Machine-learning estimates, not calculations

Sr(111)/TiAl-terminated Ti<sub>3</sub>AlC(111) interface by ML-predicted r²SCAN+rVV10 (remark: this method has passed no lab check, and failed one on pairs that react) -> interface separation energy 1.66 J/m^2
Ti(0001)/Si-terminated Mo<sub>5</sub>Si<sub>3</sub>(110) interface by ML-predicted r²SCAN+rVV10 (remark: this method has passed no lab check, and failed one on pairs that react) -> interface separation energy 4.65 J/m^2
cubic ZnTe(111)A/orthorhombic GeS(100) by ML-predicted r²SCAN+rVV10 -> work of separation per unit area 0.32 J/m^2
Be(0001)/ZnF<sub>2</sub>(110) interface by ML-predicted r²SCAN+rVV10 (remark: this method failed a lab check: a work of adhesion's change between two substrates) -> interface separation energy 0.69 J/m^2
Pm-3m SrTl(100) on R3m ZrCl2(0001) by ML-predicted r²SCAN+rVV10 (remark: this method failed a lab check: work of separation) -> work of separation per unit area 0.54 J/m^2
L12 TmIn<sub>3</sub>(110)/t-HfO<sub>2</sub>(001) by ML-predicted r²SCAN+rVV10 (remark: this method failed a lab check: work of separation) -> work of separation per unit area 1.22 J/m^2
B35 CoSn(20-21)/face-centered cubic Rh(111) by ML-predicted r²SCAN+rVV10 -> work of separation per unit area 3.79 J/m^2
I4/mmm MoSi2(110) on Cmc21 Bi2GeO5(100) by ML-predicted r²SCAN+rVV10 (remark: this method failed a lab check: work of separation) -> work of separation per unit area 1.58 J/m^2
orthorhombic BaPd(010)/rhombohedral AgScO<sub>2</sub>(11-20) by ML-predicted r²SCAN+rVV10 (remark: this method failed a lab check: work of separation) -> work of separation per unit area 1.15 J/m^2
tetragonal MoSi<sub>2</sub>(001)/tetragonal MnAl(001) by ML-predicted r²SCAN+rVV10 -> work of separation per unit area 3.85 J/m^2
rhombohedral Ba<sub>3</sub>Nb<sub>2</sub>O<sub>8</sub>(0001)/orthorhombic Ag<sub>2</sub>SeO<sub>4</sub>(001) by ML-predicted r²SCAN+rVV10 -> work of separation per unit area 0.52 J/m^2
face-centered cubic Ni(100)/hexagonal LaZn<sub>5</sub>(10-10) by ML-predicted r²SCAN+rVV10 -> work of separation per unit area 3.62 J/m^2
cubic Sc<sub>3</sub>InN(100)/tetragonal PdHg(101) by ML-predicted r²SCAN+rVV10 -> work of separation per unit area 2.53 J/m^2
Re(0001)/polar orthorhombic hafnia-type ZrO<sub>2</sub>(110) interface by ML-predicted r²SCAN+rVV10 (remark: this method failed a lab check: a work of adhesion's change between two substrates) -> interface separation energy 1.89 J/m^2
Au(001) on Al2O3(0001) (corundum structure) by ML-predicted r²SCAN+rVV10 (remark: this method failed a lab check: a work of adhesion's change between two substrates) -> interface separation energy 0.98 J/m^2
C15 PrPt<sub>2</sub>(100)/TiO<sub>2</sub>(112) [I4<sub>1</sub>/amd] by ML-predicted r²SCAN+rVV10 (remark: this method failed a lab check: work of separation) -> work of separation per unit area 2.14 J/m^2
CsCl-type YAg(110)/orthorhombic Bi<sub>2</sub>GeO<sub>5</sub>(100) by ML-predicted r²SCAN+rVV10 (remark: this method failed a lab check: work of separation) -> work of separation per unit area 2.64 J/m^2
cubic SrHg(100)/cubic CaF<sub>2</sub>(110) by ML-predicted r²SCAN+rVV10 (remark: this method failed a lab check: work of separation) -> work of separation per unit area 0.59 J/m^2
orthorhombic VB(010)/TaN(10-11) [P-6m2] by ML-predicted r²SCAN+rVV10 -> work of separation per unit area 4.6 J/m^2
hexagonal Sc<sub>5</sub>Ge<sub>3</sub>(10-10)/hexagonal NbN(10-11) by ML-predicted r²SCAN+rVV10 -> work of separation per unit area 3.55 J/m^2
I4/mcm BaTe2(101) on Pnma SrH2(100) by ML-predicted r²SCAN+rVV10 -> work of separation per unit area 0.9 J/m^2
NaCl-type NdTe(100)/cubic CdTe(100) by ML-predicted r²SCAN+rVV10 (remark: this method failed a lab check: work of separation) -> work of separation per unit area 0.88 J/m^2
fcc Cu(111)/cubic PbS(100) by ML-predicted r²SCAN+rVV10 (remark: this method failed a lab check: work of separation) -> work of separation per unit area 1.34 J/m^2
P-3m1 MgCl2(0001) on I4/mmm Ba2PbO4(110) by ML-predicted r²SCAN+rVV10 -> work of separation per unit area 0.22 J/m^2
L12 NbRh<sub>3</sub>(100)/monoclinic NbTe<sub>2</sub>(20-1) by ML-predicted r²SCAN+rVV10 -> work of separation per unit area 2.02 J/m^2
anti-ThCr2Si2-type Gd<sub>2</sub>BiO<sub>2</sub>(001)/rhombohedral CaCN<sub>2</sub>(01-12) by ML-predicted r²SCAN+rVV10 (remark: this method failed a lab check: work of separation) -> work of separation per unit area 1.2 J/m^2
tetragonal Pd<sub>4</sub>S(100)/bct In(110) by ML-predicted r²SCAN+rVV10 -> work of separation per unit area 3 J/m^2
B2 NdCd(100)/bct In(110) by ML-predicted r²SCAN+rVV10 -> work of separation per unit area 1.92 J/m^2
CrB-type TaB(010)/monoclinic MgV<sub>2</sub>O<sub>6</sub>(001) by ML-predicted r²SCAN+rVV10 (remark: this method failed a lab check: work of separation) -> work of separation per unit area 3.12 J/m^2
hexagonal close-packed Os(0001)/rhombohedral PdCoO<sub>2</sub>(0001) by ML-predicted r²SCAN+rVV10 -> work of separation per unit area 6.05 J/m^2
Pmmn Cu3Al(100) on Im-3m Nb(100) by ML-predicted r²SCAN+rVV10 -> work of separation per unit area 3.44 J/m^2
monoclinic Nb<sub>2</sub>Se(100)/B2 TlCl(110) by ML-predicted r²SCAN+rVV10 (remark: this method failed a lab check: work of separation) -> work of separation per unit area 0.76 J/m^2